Estimates for ideal, clean interfaces

- BaTe3(101)/RbTmS2(10-14) interface: surrogate r2SCAN+rVV10 work of separation per unit area 0.6 J/m^2
- Pd(110)/SrNiF6(11-20) interface: surrogate r2SCAN+rVV10 (remark: this method failed a lab check: work of separation) work of separation per unit area 1.5 J/m^2
- Pt(110)/PtTe2(0001) interface: surrogate r2SCAN+rVV10 work of separation per unit area 2.1 J/m^2
- TiAlN2(001) [rock salt (100)]/BaZnO2(01-12) interface: surrogate r2SCAN+rVV10 (remark: this method failed a lab check: work of separation) work of separation per unit area 2 J/m^2
- TaSi2(10-10)/YP(100) interface: surrogate r2SCAN+rVV10 work of separation per unit area 2 J/m^2
- I4/mmm Gd2BiO2(101) on Pm-3m CoAl(100): surrogate r2SCAN+rVV10 work of separation per unit area 2.6 J/m^2
- Sc2C(0001)/BiInO3(100) interface: surrogate r2SCAN+rVV10 (remark: this method failed a lab check: work of separation) work of separation per unit area 4.4 J/m^2
- SrMg2Bi2(0001)/cubic CuI(110) interface: surrogate r2SCAN+rVV10 work of separation per unit area 0.5 J/m^2
- F-43m BeTe(110) on P63/mmc LiO(10-12): surrogate r2SCAN+rVV10 work of separation per unit area 0.7 J/m^2
- bcc W(110)/SrAl4O7(001) interface: surrogate r2SCAN+rVV10 (remark: this method failed a lab check: work of separation) work of separation per unit area 2.3 J/m^2
- HfRu(111)/Pm(0001) interface: surrogate r2SCAN+rVV10 work of separation per unit area 3.5 J/m^2
- Gd2BiO2(001)/InTe(100) interface: surrogate r2SCAN+rVV10 work of separation per unit area 1.8 J/m^2
- P63/mcm Zr5Si3(10-10) on P4mm BaTiO3(110): surrogate r2SCAN+rVV10 (remark: this method failed a lab check: work of separation) work of separation per unit area 2.5 J/m^2
- TiSi2(111) [Fddd]/NiS(02-21) interface: surrogate r2SCAN+rVV10 work of separation per unit area 2.1 J/m^2
- Ir3Si(001)/CaGeN2(110) interface: surrogate r2SCAN+rVV10 (remark: this method failed a lab check: work of separation) work of separation per unit area 2.7 J/m^2
- Fm-3m Au(100) on Im-3m Na(111): surrogate r2SCAN+rVV10 work of separation per unit area 1.8 J/m^2
- AuZn(111)/WSe2(0001) interface: surrogate r2SCAN+rVV10 (remark: this method failed a lab check: work of separation) work of separation per unit area 0.6 J/m^2
- Ag2F(10-10)/Nb2C(100) interface: surrogate r2SCAN+rVV10 work of separation per unit area 3.3 J/m^2
- IrGe4(10-11)/SnS2(0001) interface: surrogate r2SCAN+rVV10 (remark: this method failed a lab check: work of separation) work of separation per unit area 0.4 J/m^2
- C2/m HgCdO2(100) on Pbam Pb3O4(100): surrogate r2SCAN+rVV10 work of separation per unit area 0.8 J/m^2
- AlGaN2(100) [wurtzite (11-20)]/trigonal GeO2(10-10) interface: surrogate r2SCAN+rVV10 work of separation per unit area 3.3 J/m^2
- CaSO4(001)/CaCrO4(100) interface: surrogate r2SCAN+rVV10 work of separation per unit area 0.5 J/m^2
- InTe(100)/ThSe(100) interface: surrogate r2SCAN+rVV10 work of separation per unit area 1.3 J/m^2
- Fm-3m Li2S(110) on C2/c ZrMo2O8(001): surrogate r2SCAN+rVV10 work of separation per unit area 0.9 J/m^2